Surrogate-model predictions

{"compound": "monoclinic HfO2", "space_group": "P21/c", "system": "interstitial Cu next to interstitial Hf", "method": "ML-hybrid DFT (HSE06)", "binding energy (positive if they attract) (between neutral defects) [eV]": 1.53}
{"compound": "rutile tin(IV) oxide", "system": "complex of a substitutional C impurity at the O site and Cu at an interstitial site (C_{O}–Cu_{i})", "method": "ML-hybrid DFT (HSE06)", "binding energy (positive if they attract) (between neutral defects) [eV]": 2.03}
{"compound": "monoclinic zirconium(IV) oxide", "system": "complex of a substitutional Mg impurity at the Zr site and Cl at an interstitial site (Mg_{Zr}–Cl_{i})", "method": "ML-predicted hybrid DFT (HSE06)", "remark": "shallow levels aren't counted", "transition level above valence band (-2/-3) [eV]": 4.08}
{"compound": "4H-SiC", "space_group": "P63mc", "system": "Au on C's site next to C on Si's site", "method": "ML-hybrid DFT (HSE06)", "binding energy (positive if they attract) (between neutral defects) [eV]": 2.05}
{"compound": "In2O3", "space_group": "Ia-3", "system": "B migration by the interstitial mechanism, bixbyite, charge -1", "method": "estimated DFT (r2SCAN)", "migration barrier [eV]": 1.93}
{"compound": "C", "space_group": "Fd-3m", "system": "Au on C's site next to Se on C's site", "method": "estimated hybrid DFT (HSE06)", "binding energy (positive if they attract) (Fermi level at the valence band's top) [eV]": 1.33}
{"compound": "aluminium nitride", "system": "migration of the S_{N}–Vac_{N} pair, net charge 0", "method": "estimated DFT (r2SCAN)", "migration barrier [eV]": 4.99}
{"compound": "gallium mononitride", "system": "complex of a substitutional Cl impurity at the N site and a substitutional Hf impurity at the Ga site (ClN–HfGa)", "method": "ML-predicted hybrid DFT (HSE06)", "remark": "shallow levels aren't counted", "transition level above valence band (+3/+1) [eV]": 2.39}
{"compound": "elemental silicon", "system": "complex of substitutional As and substitutional Cl (AsSi–ClSi)", "method": "ML-estimated hybrid DFT (HSE06)", "remark": "shallow levels aren't counted", "transition level below conduction band (+2/+1) [eV]": 0.65}
{"compound": "c-boron nitride", "system": "complex of a substitutional Ga impurity at the N site and a substitutional Sn impurity at the B site (GaN–SnB)", "method": "estimated hybrid DFT (HSE06)", "binding energy (positive if they attract) (Fermi level at the conduction band's bottom) [eV]": 1.74}
{"compound": "ZrSiO4", "space_group": "I41/amd", "system": "S migration by the vacancy mechanism, zircon-type, on O's site, paired with a vacancy of O, charge 0", "method": "ML-estimated DFT (r2SCAN)", "migration barrier [eV]": 4.01}
{"compound": "α-aluminum(III) oxide", "space_group": "R-3c", "system": "complex of a substitutional Mg impurity at the Al site and a substitutional Sr impurity at the Al site (MgAl–SrAl)", "method": "surrogate hybrid DFT (HSE06)", "binding energy (positive if they attract) (Mg_Al(0) + Sr_Al(+2) → Mg_Al–Sr_Al(+2)) [eV]": 0.81}
{"compound": "α-quartz silicon(IV) oxide", "space_group": "P3221", "system": "complex of a substitutional S impurity at the O site and a substitutional Zn impurity at the Si site (SO–ZnSi)", "method": "ML-predicted hybrid DFT (HSE06)", "remark": "shallow levels aren't counted", "transition level below conduction band (+1/0) [eV]": 5.52}
{"compound": "hafnium zirconate", "space_group": "Pc", "system": "complex of a substitutional W impurity at the Hf site and Li at an interstitial site (W_{Hf}–Li_{i}), an ordered alloy", "method": "ML-predicted hybrid DFT (HSE06)", "remark": "shallow levels aren't counted", "transition level above valence band (+1/0) [eV]": 4.5}
{"compound": "anatase (titanium(IV) oxide)", "system": "complex of a substitutional Li impurity at the Ti site and H at an interstitial site (Li_{Ti}–H_{i})", "method": "ML-estimated hybrid DFT (HSE06)", "binding energy (positive if they attract) (Li_Ti(0) + H_i(+1) → Li_Ti–H_i(+1)) [eV]": 0.46}
{"compound": "Si2N2O", "space_group": "Cmc21", "system": "vacancy of O next to interstitial Co", "method": "surrogate hybrid DFT (HSE06)", "binding energy (positive if they attract) (v_O(0) + Co_i(0) → v_O–Co_i(0)) [eV]": 1.81}
{"compound": "hafnon (hafnium(IV) silicate)", "system": "complex of a substitutional Ba impurity at the Hf site and a substitutional Mn impurity at the Hf site (BaHf–MnHf)", "method": "ML-hybrid DFT (HSE06)", "remark": "shallow levels aren't counted", "transition level above valence band (-2/-3) [eV]": 3.28}
{"compound": "MgO", "space_group": "Fm-3m", "system": "Ge migration by the interstitial mechanism, rock-salt, charge +4", "method": "estimated hybrid DFT (HSE06)", "migration barrier [eV]": 2.54}
{"compound": "bulk 2H-tungsten(IV) sulfide", "system": "Cl_{i} migration, singly negative", "method": "surrogate DFT (r2SCAN)", "migration barrier [eV]": 0.88}
{"compound": "2H-moly disulfide", "space_group": "P63/mmc", "system": "complex of a substitutional Al impurity at the Mo site and a substitutional P impurity at the S site (AlMo–PS)", "method": "estimated hybrid DFT (HSE06)", "binding energy (positive if they attract) (Al_Mo(-1) + P_S(-1) → Al_Mo–P_S(-2)) [eV]": -0.25}
{"compound": "indium gallium zinc oxide", "space_group": "P2/m", "system": "complex of a substitutional Re impurity at the In site and a substitutional Y impurity at the Zn site (ReIn–YZn), an ordered alloy", "method": "ML-predicted hybrid DFT (HSE06)", "remark": "shallow levels aren't counted", "transition level above valence band (+3/+2) [eV]": 1.89}
{"compound": "rutile germanium(IV) oxide", "space_group": "P42/mnm", "system": "complex of a native O interstitial and a native O interstitial (O_{i}–O_{i})", "method": "estimated hybrid DFT (HSE06)", "remark": "shallow levels aren't counted", "transition level above valence band (0/-2) [eV]": 2.85}
{"compound": "wurtzite ZnO", "space_group": "P63mc", "system": "Nb on Zn's site next to interstitial Cu", "method": "ML-estimated hybrid DFT (HSE06)", "binding energy (positive if they attract) (Nb_Zn(+2) + Cu_i(+1) → Nb_Zn–Cu_i(+3)) [eV]": -0.82}
{"compound": "A-type lanthanum sesquioxide", "system": "complex of a substitutional Re impurity at the La site and Na at an interstitial site (Re_{La}–Na_{i})", "method": "ML-hybrid DFT (HSE06)", "remark": "shallow levels aren't counted", "transition level above valence band (+1/0) [eV]": 4.25}
{"compound": "ZnS", "space_group": "F-43m", "system": "Ge migration by the interstitial mechanism, zinc-blende, charge 0", "method": "surrogate DFT (r2SCAN)", "migration barrier [eV]": 0.75}
{"compound": "2H-tungsten(IV) selenide", "system": "complex of a Se vacancy defect and Na at an interstitial site (Vac_{Se}–Na_{i})", "method": "ML-estimated hybrid DFT (HSE06)", "binding energy (positive if they attract) (between neutral defects) [eV]": 1.14}
{"compound": "cadmium(II) telluride", "system": "Ru_{i} migration, singly positive", "method": "ML-predicted hybrid DFT (HSE06)", "migration barrier [eV]": 0.71}
{"compound": "cubic Sc2O3", "space_group": "Ia-3", "system": "C on O's site next to a vacancy of Sc", "method": "estimated hybrid DFT (HSE06)", "remark": "shallow levels aren't counted", "transition level below conduction band (-3/-5) [eV]": 1.08}
{"compound": "germanium", "system": "migration of the Ga_{Ge}–Vac_{Ge} pair, singly positive", "method": "ML-predicted DFT (r2SCAN)", "migration barrier [eV]": 1.09}
{"compound": "gallium(III) antimonide", "system": "migration of the Ti_{Ga}–Vac_{Ga} pair, net charge 0", "method": "estimated DFT (r2SCAN)", "migration barrier [eV]": 1.7}